# Surrogate-model predictions for materials that may not exist

Crystal & Symmetry & Case & Functional & Remark & Result \\
\hline
Co2InO4 & Fd-3m & - & ML-r2SCAN+U and HSE06 & - & static dielectric constant κ 10.0 \\
InSb31O48(110) slab & P1 & - & ML-DFT (r2SCAN) & - & E_vac − E_VBM 5.46 eV \\
Be3BN & R-3m & B_Be + Be_B antisite pair, charge: 0 & ML-DFT (r2SCAN) & - & defect formation energy E_form of a closely spaced antisite pair 1.95 eV \\
Si18H10Cl8 & P-1 & - & ML-r2SCAN+rVV10 & - & mh* 1.13 m0 \\
Os(10-10)/ZrNCl monolayer contact & - & - & ML-r2SCAN+rVV10 with HSE06 band edges & this method failed a lab check & n-type SBH 0.21 eV \\
Td-MoTe2/WSi2N4 monolayer contact & - & - & ML-r2SCAN+rVV10 with HSE06 band edges & this method failed a lab check & n-type SBH 1.68 eV \\
MgZn2Ni4Ge2O11 & P-1 & - & ML-hybrid DFT (HSE06) & - & optical permittivity ε_opt 3.88 \\
Ba2Ca3Nb5Si5 & P-6m2 & - & ML-DFT (r2SCAN) & - & formation energy from the elements -0.38 eV atom⁻¹ \\
ZnMoTeO6 & P2_12_12 & N_{O} & ML-r2SCAN+rVV10 with HSE06 band edges & further charges may be stable & (-1/0) charge transition level above the VBM 1.29 eV \\
CdSiAsSb & C222_1 & - & ML-r2SCAN+rVV10 & - & average electron effective mass 0.096 m0 \\
Ca5Y7Ga16V2Si2O48 & P1 & - & ML-r2SCAN+U & - & predicted energy gap 1.49 eV \\
Sr8PdCu2 & C2/m & - & ML-hybrid DFT (HSE06) & - & predicted energy gap 0.00 eV \\
Ba6ZrS8 & Fm-3m & evaluated at temperature T = 300 K & ML-r2SCAN+rVV10 & - & lattice thermal conductivity without isotope scattering 2.56 W m-1 K-1 \\
Sn21.4In6.9Si6.2O65.5 glass & - & - & ML-DFT (r2SCAN) & a learned potential made the glass & static dielectric constant ε0 12.9 \\
HgIn & P4/mmm & - & ML-DFT (r2SCAN) & - & intrinsic resistivity at 300 K 14.0 μΩ·cm \\
LiO(0001)/Bi2TeO6(010) heterostructure & - & - & ML-r2SCAN+rVV10 with HSE06 band edges & - & valence band offset (LiO relative to Bi2TeO6) 1.43 eV \\
Rb5Ra2DyTi4O14 & P-1 & - & ML-hybrid DFT (HSE06) & - & optical permittivity ε_opt 3.04 \\
Pb3SeS2 & I4/mmm & - & ML-hybrid DFT (HSE06) & - & optical permittivity ε_opt 14.0 \\
GeOs4Te7 & R3 & - & ML-DFT (r2SCAN) & - & formation energy from the elements 0.00 eV atom⁻¹ \\
spinel cobalt rhodite & - & - & ML-r2SCAN+U and HSE06 & - & optical permittivity ε_opt 6.26 \\
Te23.1Zn15.4O61.5 glass & - & - & ML-r2SCAN+rVV10 & a learned potential made the glass & mass density 5.52 g/cm3 \\
DyCo4Si2(010) slab & Cmmm & - & ML-DFT (r2SCAN) & - & work function φ 2.58 eV \\
CaYAuSe3 & P2_1/m & - & ML-r2SCAN+rVV10 & - & average electron effective mass 0.31 m0 \\
Nd2Sc2C3(110) slab & C2/m & - & ML-DFT (r2SCAN) & - & work function φ 2.68 eV \\